Estimated by a model fitted to DFT

With ML-predicted r²SCAN+rVV10, we obtain for PdCu3(110) [Pm-3m] grown on HoTl(111) [Pm-3m] a separation work of 3.06 J/m^2.
With ML-predicted r²SCAN+rVV10, we obtain for ZnGa2Te4(100) [I-4] grown on ZnCl2(100) [Pna21] a separation work of 0.24 J/m^2.
With ML-predicted r²SCAN+rVV10, we obtain for WB2(0001) [P63/mmc] grown on CoSn2(101) [I4/mcm] a separation work of 3.46 J/m^2.
With ML-predicted r²SCAN+rVV10, we obtain for I41/a CaZnF4(112) on R-3c MgCO3(10-14) a separation work of 0.86 J/m^2.